crystal  space group  case  theory  remark  result
Li3Be3In2GaO9  P213  -  ML-DFT-HSE06  -  ion-clamped dielectric constant 3.24
EuSnO4  C2/m  (10-1) facet  ML-DFT-r2SCAN  -  VBM depth below vacuum 6.19 eV
amorphous SnO2-TiO2-SiO2 (molar ratio 50:34:16)  -  -  ML-DFT-r2SCAN  a learned potential made the glass  static relative permittivity 14.9
NaTl2LuF6 (sodium thallium lutetium fluoride)  R-3m  -  ML-DFT-HSE06  -  predicted bandgap energy 5.56 eV
Au2O3(010) [Fdd2] covered by TiAl3(001) [I4/mmm], fit 2  -  -  ML-r2SCAN+rVV10 with HSE06 band edges  this method failed a lab check  electron barrier height 1.09 eV
Na(110) in contact with LiF(001) (rock salt structure)  -  -  ML-r2SCAN+rVV10 with HSE06 band edges  -  electron barrier height 4.65 eV
KGaUBr6 (potassium gallium uranium bromide)  P-31c  -  ML-r2SCAN+rVV10  -  conduction-band effective mass 29 m0
VRh3 contact to InP(001)  -  -  ML-r2SCAN with HSE06 band edges  this method failed a lab check  electron barrier height 0.44 eV
CH4N3K  P21  -  ML-DFT-HSE06  -  ion-clamped dielectric constant 2.65
HSi7  R3m  -  ML-DFT-r2SCAN  -  formation enthalpy 0.07 eV/atom
NbPd2 intermetallic  P3m1  -  ML-DFT-r2SCAN  without LO-TO splitting  ω_max(Γ) 214 cm⁻¹
HfIr3 contact to ZnTe(001)  -  -  ML-DFT-r2SCAN  -  energy per unit interface area 1.02 J m⁻²
ZrTa2O7  P-1  (100) surface  ML-r2SCAN+rVV10  -  VBM depth below vacuum 7.59 eV
InCsC2F8  P21/m  (001) facet  ML-DFT-r2SCAN  -  VBM depth below vacuum 7.12 eV
ThTe2Si2  I4/mmm  (114) facet  ML-DFT-r2SCAN  -  WF 4.09 eV
B6As(01-12) [R-3m]/SrZrO3(110) [Pm-3m] interface  -  -  ML-r2SCAN+rVV10 with HSE06 band edges  -  VBO (film − the substrate) 2.24 eV